Rough figures, taken from calculations and perturbed at random

o-hafnium oxide in Pca21, lanthanum atom occupying a hafnium lattice site
functional: approximate HSE06
remark: the host may rearrange around La_Hf(+1); the host may rearrange around La_Hf(+2)
double donor level (2+/+) above Ev: 0.75 eV

diamond cubic Si in Fd-3m, Al on Si's site next to Se on Si's site
functional: approximate HSE06
remark: at or just beyond a band edge in HSE06
acceptor level (0/-) above Ev: 1.35 eV

InGaZnO4 (IGZO) in P2/m, gallium vacancy paired with a hafnium atom occupying an indium lattice site, an ordered alloy
functional: approximate HSE06
remark: Hf_In–v_Ga can rearrange into a lower defect
double acceptor level (-/2-) above Ev: 0.97 eV

sapphire (alumina), zirconium atom occupying an aluminum lattice site paired with a fluorine atom occupying an oxygen lattice site
functional: approximate HSE06
remark: some electrons of F_O–Zr_Al(-3) may be the host's own
triple acceptor level (2-/3-) above Ev: 7.91 eV

low quartz (silica), zirconium atom occupying a silicon lattice site paired with an aluminum atom occupying a silicon lattice site
functional: approximate HSE06
acceptor level (0/-) above Ev: 1.74 eV

h-boron nitride in P63/mmc, nitrogen-on-boron antisite paired with a carbon atom occupying a boron lattice site
functional: approximate HSE06
donor level (+/0) above Ev: 2.69 eV

argutite (germanium dioxide), germanium vacancy
functional: approximate HSE06
remark: v_Ge can rearrange into a lower defect
triple acceptor level (2-/3-) above Ev: 1.86 eV

zircon (ZrSiO4), hydrogen interstitial paired with a fluorine atom occupying an oxygen lattice site
functional: approximate HSE06
transition level (2+/0) above Ev: 3.86 eV

tungstenite (tungsten disulfide) in P63/mmc, hydrogen interstitial paired with an oxygen atom occupying a sulfur lattice site
functional: approximate HSE06
donor level (+/0) above Ev: 0.78 eV

rhombohedral perovskite lanthanum aluminate, nitrogen atom occupying an oxygen lattice site
functional: approximate HSE06
transition level (3+/0) above Ev: 0.99 eV

bixbyite indium oxide in Ia-3, oxygen vacancy paired with a zirconium atom occupying an indium lattice site
functional: approximate HSE06
triple donor level (3+/2+) above Ev: 2.56 eV

wurtzite GaN in P63mc, Be on Ga's site next to a vacancy of Ga
functional: approximate HSE06
remark: Be_Ga–v_Ga(+1) can rearrange into a lower defect; the host may rearrange around Be_Ga–v_Ga(+1); Be_Ga–v_Ga(0) can rearrange into a lower defect; Be_Ga–v_Ga can rearrange into a lower defect
donor level (+/0) above Ev: 0.31 eV

4H-SiC in P63mc, F on C's site next to interstitial O
functional: approximate HSE06
donor level (+/0) above Ev: 2.45 eV

cubic diamond (carbon), hydrogen interstitial paired with a carbon vacancy
functional: approximate HSE06
remark: v_C–H_i(-3) may not be converged
triple acceptor level (2-/3-) above Ev: 4.57 eV

MgO (magnesium oxide), magnesium vacancy paired with a magnesium vacancy
functional: approximate HSE06
remark: the host may rearrange around v_Mg–v_Mg(+1); a lower state of v_Mg–v_Mg(+1) may be missing; v_Mg–v_Mg(0) can rearrange into a lower defect; the host may rearrange around v_Mg–v_Mg(0)
donor level (+/0) above Ev: 0.27 eV

β-silicon nitride, silicon vacancy paired with a carbon atom occupying a silicon lattice site
functional: approximate HSE06
remark: the host may rearrange around C_Si–v_Si(-2); C_Si–v_Si(-4) may not be converged; C_Si–v_Si can rearrange into a lower defect
transition level (2-/4-) above Ev: 2.77 eV